amorphous Ag6Ge10Sb16Se68 (at.%)
functional: ML-r2SCAN+D3
remark: a learned potential made the glass
ΔE_f: -0.2 eV per atom

amorphous Ge42Si20As19Te19 (at.%)
functional: ML-r2SCAN+D3
remark: a learned potential made the glass
ΔE_f: 0.0 eV per atom

amorphous Ge17As34Te49 (at.%)
functional: ML-r2SCAN+D3
remark: a learned potential made the glass
ΔE_f: 0.1 eV per atom

amorphous Ta78Sr22 oxide
functional: ML-DFT-r2SCAN
remark: a learned potential made the glass
ΔE_f: -3.0 eV per atom

amorphous In15Si57As28 (at.%)
functional: ML-r2SCAN+D3
remark: a learned potential made the glass
ΔE_f: -0.3 eV per atom

amorphous Ge7As30Se63 (at.%)
functional: ML-r2SCAN+D3
remark: a learned potential made the glass
ΔE_f: -0.1 eV per atom

amorphous Ge27As11Te31Se31 (at.%)
functional: ML-r2SCAN+D3
remark: a learned potential made the glass
ΔE_f: 0.0 eV per atom

amorphous Ge20Sb16Se64 (at.%)
functional: ML-r2SCAN+D3
remark: a learned potential made the glass
ΔE_f: -0.2 eV per atom

amorphous Ge9As11Sb10S70 (at.%)
functional: ML-r2SCAN+D3
remark: a learned potential made the glass
ΔE_f: -0.1 eV per atom

amorphous Ge26Si7Ga51S16
functional: ML-r2SCAN+D3
remark: a learned potential made the glass
ΔE_f: -0.3 eV per atom

amorphous As53Te47 (at.%)
functional: ML-r2SCAN+D3
remark: a learned potential made the glass
ΔE_f: 0.1 eV per atom

a-SiLaTiON (15.7 at.% Si, 12.3 at.% La, 9.3 at.% Ti, 51.4 at.% O and 11.3 at.% N)
functional: ML-DFT-r2SCAN
remark: a learned potential made the glass
ΔE_f: -2.9 eV per atom

amorphous Si0.43Mg0.32Ta0.25O1.52N0.19
functional: ML-DFT-r2SCAN
remark: a learned potential made the glass
ΔE_f: -2.7 eV per atom

amorphous Al2O3–SiO2–Ta2O5–La2O3 (34.4 mol% Al2O3, 36.1 mol% SiO2, 15.6 mol% Ta2O5, 13.9 mol% La2O3)
functional: ML-DFT-r2SCAN
remark: a learned potential made the glass
ΔE_f: -3.2 eV per atom

amorphous As23Sb9Te68 (at.%)
functional: ML-r2SCAN+D3
remark: a learned potential made the glass
ΔE_f: 0.1 eV per atom

amorphous Si0.65Ti0.35O1.71N0.19
functional: ML-DFT-r2SCAN
remark: a learned potential made the glass
ΔE_f: -2.7 eV per atom